{"compound": "Ca3GeTe4", "space_group": "Cmmm", "method": "ML-HSE06", "predicted band gap [eV]": 2.3}
{"compound": "lanthanum aluminate", "space_group": "Pna21", "method": "ML-r2SCAN", "remark": "without LO-TO splitting", "top optical phonon [cm-1]": 827}